Approximate values from a learned model for known or invented materials (not calculations)

amorphous niobium-phosphorus-selenium (21 at.% Nb, 5 at.% P and 74 at.% Se) by ML-r2SCAN with HSE06's shift (remark: a learned potential made the glass; this method failed a lab check) → predicted Eg (Tauc) 1.47 eV
amorphous Bi62Zn27Al11 oxide by ML-r2SCAN with HSE06's shift (remark: a learned potential made the glass; this method failed a lab check) → predicted Eg (Tauc) 3.11 eV
amorphous (Zr₀.₇₄Ge₀.₁₈Hf₀.₀₈)O₂ by ML-r2SCAN with HSE06's shift (remark: a learned potential made the glass; this method failed a lab check) → predicted Eg (Tauc) 5.15 eV
amorphous In-W-Si-O (cation ratio In:W:Si = 52:31:17) by ML-r2SCAN with HSE06's shift (remark: a learned potential made the glass; this method failed a lab check) → predicted Eg (Tauc) 4.00 eV
amorphous aluminum-tellurium-sulfur (31 at.% Al, 29 at.% Te and 40 at.% S) by ML-r2SCAN with HSE06's shift (remark: a learned potential made the glass; this method failed a lab check) → predicted Eg (Tauc) 1.35 eV
amorphous germanium-tellurium-selenium-sulfur (33 at.% Ge, 25 at.% Te, 17 at.% Se and 25 at.% S) by ML-r2SCAN with HSE06's shift (remark: a learned potential made the glass; this method failed a lab check) → predicted Eg (Tauc) 1.03 eV
amorphous B-Ti-Y-O (cation ratio B:Ti:Y = 69:20:11) by ML-r2SCAN with HSE06's shift (remark: a learned potential made the glass; this method failed a lab check) → predicted Eg (Tauc) 4.51 eV
amorphous Se29P13Si9Te49 by ML-r2SCAN with HSE06's shift (remark: a learned potential made the glass; this method failed a lab check) → predicted Eg (Tauc) 0.86 eV
amorphous Fe92Zr8 oxide by ML-r2SCAN with HSE06's shift (remark: a learned potential made the glass; this method failed a lab check) → predicted Eg (Tauc) 3.86 eV
amorphous Te69Nb17Hf14 oxide by ML-r2SCAN with HSE06's shift (remark: a learned potential made the glass; this method failed a lab check) → predicted Eg (Tauc) 3.65 eV
amorphous Ti71Pt17Y12 oxide by ML-r2SCAN with HSE06's shift (remark: a learned potential made the glass; this method failed a lab check) → predicted Eg (Tauc) 3.84 eV
amorphous As8Se55S37 by ML-r2SCAN with HSE06's shift (remark: a learned potential made the glass; this method failed a lab check) → predicted Eg (Tauc) 1.72 eV
amorphous Zr66Ga25Ti9 oxide by ML-r2SCAN with HSE06's shift (remark: a learned potential made the glass; this method failed a lab check) → predicted Eg (Tauc) 4.59 eV
amorphous Sb18Bi5Te61Se16 by ML-r2SCAN with HSE06's shift (remark: a learned potential made the glass; this method failed a lab check) → predicted Eg (Tauc) 0.63 eV
amorphous indium-arsenic-selenium (14 at.% In, 27 at.% As and 59 at.% Se) by ML-r2SCAN with HSE06's shift (remark: a learned potential made the glass; this method failed a lab check) → predicted Eg (Tauc) 1.49 eV
amorphous Sb58B24Bi18 oxynitride with 30% N by ML-r2SCAN with HSE06's shift (remark: a learned potential made the glass; this method failed a lab check) → predicted Eg (Tauc) 2.93 eV
amorphous Zr₁₆.₈La₁₄.₄Si₈.₈O₃₄.₂N₂₅.₈ by ML-r2SCAN with HSE06's shift (remark: a learned potential made the glass; this method failed a lab check) → predicted Eg (Tauc) 3.42 eV
amorphous Hf55Al39La6 oxide by ML-r2SCAN with HSE06's shift (remark: a learned potential made the glass; this method failed a lab check) → predicted Eg (Tauc) 5.72 eV
amorphous B-Y-Al-Si-O (cation ratio B:Y:Al:Si = 53:21:19:7) by ML-r2SCAN with HSE06's shift (remark: a learned potential made the glass; this method failed a lab check) → predicted Eg (Tauc) 6.70 eV
amorphous Si₁₃.₄Ge₁₂.₃Al₁₁.₆O₅₀.₁N₁₂.₅ by ML-r2SCAN with HSE06's shift (remark: a learned potential made the glass; this method failed a lab check) → predicted Eg (Tauc) 4.60 eV
amorphous Sb47Ge15Se31S7 by ML-r2SCAN with HSE06's shift (remark: a learned potential made the glass; this method failed a lab check) → predicted Eg (Tauc) 0.52 eV
amorphous Ge28W6Te30Se36 by ML-r2SCAN with HSE06's shift (remark: a learned potential made the glass; this method failed a lab check) → predicted Eg (Tauc) 0.92 eV
amorphous arsenic-antimony-selenium (30 at.% As, 36 at.% Sb and 34 at.% Se) by ML-r2SCAN with HSE06's shift (remark: a learned potential made the glass; this method failed a lab check) → predicted Eg (Tauc) 0.73 eV
amorphous Al₄₇.₇O₁₃.₆N₃₈.₇ by ML-r2SCAN with HSE06's shift (remark: a learned potential made the glass; this method failed a lab check) → predicted Eg (Tauc) 3.91 eV